{"formula": "cubic Dy₃Ga", "sg": "#221", "xc": "ML-DFT-r2SCAN", "solar absorptivity of the opaque material [%]": 40.0}
{"formula": "tetragonal NiHf₂Ga₉", "sg": "#123", "xc": "ML-DFT-r2SCAN", "solar absorptivity of the opaque material [%]": 31.4}
{"formula": "hexagonal Ti₃Rh₂Zn₃", "sg": "#189", "xc": "ML-DFT-r2SCAN", "solar absorptivity of the opaque material [%]": 38.9}
{"formula": "triclinic Sc₃PdSiIn₃", "sg": "#1", "xc": "ML-DFT-r2SCAN", "solar absorptivity of the opaque material [%]": 43.8}
{"formula": "orthorhombic BaAuSn₄", "sg": "#63", "xc": "ML-DFT-r2SCAN", "solar absorptivity of the opaque material [%]": 30.5}
{"formula": "cubic Ba₂CuVBi₆", "sg": "#225", "xc": "ML-DFT-r2SCAN", "solar absorptivity of the opaque material [%]": 39.2}
{"formula": "tetragonal SrIn₂HgTe₂Pd₈", "sg": "#129", "xc": "ML-DFT-r2SCAN", "solar absorptivity of the opaque material [%]": 39.4}
{"formula": "Ba2InSn3", "sg": "Cm", "xc": "ML-DFT-r2SCAN", "solar absorptivity of the opaque material [%]": 52.8}